Machine-learning estimates, not calculations

the hexagonal MgTe (10-10)/cubic BaF2 (111) interface was studied in estimated r2SCAN+rVV10, where its work per unit area to separate the interface into two free surfaces equals 0.76 J m⁻². the cubic Cu3Au (100)/rhombohedral HgIn (10-14) interface was studied in estimated r2SCAN+rVV10, where its work per unit area to separate the interface into two free surfaces equals 2.23 J m⁻². Within estimated r2SCAN+rVV10, the cubic VN (100)/tetragonal Ba4Sb2O (001) interface (remark: this method failed a lab check: work of separation) is found to have a work per unit area to separate the interface into two free surfaces of 0.73 J m⁻². Within estimated r2SCAN+rVV10, Pnma ScAlO3(001) on R-3m B(11-20) is found to have a work per unit area to separate the interface into two free surfaces of 2.09 J m⁻². Within estimated r2SCAN+rVV10, the hexagonal BaAg5 (0001)/cubic HfB12 (111) interface is found to have a work per unit area to separate the interface into two free surfaces of 2.6 J m⁻². the tetragonal MoB (001)/body-centered cubic Ta (100) interface was studied in estimated r2SCAN+rVV10, where its work per unit area to separate the interface into two free surfaces equals 5.11 J m⁻². the orthorhombic Cu3Sn (100)/monoclinic MoO2 (100) interface was studied in estimated r2SCAN+rVV10, where its work per unit area to separate the interface into two free surfaces equals 1.47 J m⁻². the tetragonal NbP (103)/hexagonal WN (10-10) interface was studied in estimated r2SCAN+rVV10, where its work per unit area to separate the interface into two free surfaces equals 1.21 J m⁻². Within estimated r2SCAN+rVV10, the rhombohedral Sb2TeSe2 (0001)/trigonal CaSb2O6 (10-11) interface is found to have a work per unit area to separate the interface into two free surfaces of 0.31 J m⁻². the cubic PtSn2 (111)/face-centered cubic Pt (110) interface was studied in estimated r2SCAN+rVV10, where its work per unit area to separate the interface into two free surfaces equals 3.32 J m⁻². Within estimated r2SCAN+rVV10, Nb (110) in contact with Mo-terminated Mo3Si (001) (remark: this method has passed no lab check, and failed one on pairs that react) is found to have a reversible work per unit area to separate the interface into two free surfaces of 4.31 J m⁻². Within estimated r2SCAN+rVV10, the cubic YbHg (110)/hexagonal Pd2Ge (10-10) interface is found to have a work per unit area to separate the interface into two free surfaces of 2.73 J m⁻².